# Output of a DFT surrogate for known or invented materials (not calculations)

Q: What does an ML model of a learned potential give for amorphous 77.1SiO2–18.8SrO–4.2Ta2O5 (mol%)?
A: The dens. is 3.10 g/cm³.

Q: What does an ML model of a learned potential give for amorphous Si26As9S65?
A: The dens. is 1.87 g/cm³.

Task: estimate the ML model of a learned potential result for amorphous Ge38Ga16S46.
Answer: dens. 3.72 g/cm³

Task: estimate the ML model of a learned potential result for amorphous As18Ge27Si13Se34Sb8.
Answer: dens. 4.40 g/cm³

Q: What does an ML model of a learned potential give for amorphous Ga24S58Se18?
A: The dens. is 3.12 g/cm³.

Task: estimate the ML model of a learned potential result for amorphous 53.1Y2O3–20.4Ga2O3–23SiO2–3.5Ta2O5 (mol%).
Answer: dens. 4.83 g/cm³

Task: estimate the ML model of a learned potential result for amorphous Sr56Al28Si16 oxide.
Answer: dens. 3.79 g/cm³

Task: estimate the ML model of a learned potential result for amorphous 58.7Ta2O5–41.3SiO2 (mol%).
Answer: dens. 5.43 g/cm³

Q: What does an ML model of a learned potential give for amorphous Sb72Al21Ta7 oxide?
A: The dens. is 4.43 g/cm³.

Task: estimate the ML model of a learned potential result for amorphous Ge13As7S80.
Answer: dens. 2.31 g/cm³

Q: What does an ML model of a learned potential give for amorphous 76.7MgO–11.1La2O3–12.2SiO2 (mol%)?
A: The dens. is 3.91 g/cm³.

Task: estimate the ML model of a learned potential result for amorphous 44.7Ta2O5–30.7Al2O3–24.6SiO2 (mol%).
Answer: dens. 5.12 g/cm³